Estimates, from a fitted model

Columns: ML-estimated bandgap [eV]; ML-estimated Debye θ [K]
Mg5ZnSi2GeAs8: 1.47, 320
NaCaP: 1.90, 410
Rb3Ag9Sn4Se14: 1.41, 140
K2.9Cs0.1AlP2: 1.73, 240
YSbTeS2: 0.97, 210
rhombohedral Mo0.93Ta0.07S2 (R3m, rhombohedral): 1.78, 320
LiFBr2: 2.44, 180
Ge0.1Pb0.9Se0.78S0.22: 0.31, 170